Estimated by a model fitted to DFT

Formula & Method & Remark & Work of separation per unit area [J m⁻²] \\
\hline
TiAl(101) on top of BP(111)A & ML-estimated r²SCAN+rVV10 & this method failed a lab check: work of separation & 3.2 \\